Estimates, from a fitted model

Columns: ML-estimated zero-frequency dielectric constant; ML-estimated high-frequency dielectric constant; ML-estimated E_g [electron volts]; ML-estimated bulk modulus B [GPa]; ML-estimated hardness [GPa]
SnAgN | 16.8 11 0.98 67 3.6
Br1 H3 O4 | 6.1 2.9 5.12 16.5 1.2
Sr₅Ta₂.₅₉Nb₁.₄₁O₁₅ | 33.8 4.2 4.12 127 7.6
Ag2 Cd1 Te2 | 17.2 11 0.88 44.9 0.67
Mg1 Nb2 O8 Ti1 | 24.9 4.8 3.63 164 9
Al2 H2 O9 V2 | 8.2 3.6 3.25 76 7.6
Fe1 O6 Tb2 Zr1 | 20.6 4.3 1.87 162 9
Bi1 Gd1 O9 W2 | 24.1 5.0 3.49 100 4.9
Br1 Li1 O3 | 6.6 3.0 5.66 30.4 2.6
Ba₀.₀₉Sr₀.₉₁MnO₃ | 48.7 5.8 2.44 128 7.4
Ba₂In₀.₉₈V₀.₀₂NbMo₀.₀₂O₆.₀₆ | 32.5 4.6 3.32 152 10
Ca2 O6 W1 Zn1 (C2/m) | 23.1 4.3 3.62 147 7.6
O9 Rb1 Y3 Zn4 | 12.2 3.5 3.58 115 7.0
Cu₀.₆₈Sr₀.₃₂ZrO₃ | 35.6 4.9 2.22 169 11
O3 S2 V2 | 8.5 5.6 1.00 35.8 4.3
Ba2Cu(ClO)2 | 9.5 4.4 2.08 55 2.9
Ge2 S7 Sr2 Zn1 | 9.0 4.7 3.27 46.7 2.9
Ca5 K1 O18 P5 | 8.6 2.6 7.39 75 4.9
H2 Li1 O5 V1 Zn1 | 7.3 3.2 3.31 49.9 3.5
Cr1 O7 Tb1 Tm1 V1 | 13.4 4.3 2.35 148 10
Ca₂MgW₀.₉₈Mo₀.₀₂O₆ | 18.1 4.0 3.47 146 9
C4 Hg1 N6 | 5.5 3.1 4.10 12.7 2.1
Ba1 O6 Pb1 Ti2 | 327 5.8 3.37 101 5.4
ZnO₀.₈₉Se₀.₁₁ | 8.9 4.1 2.72 128 3.9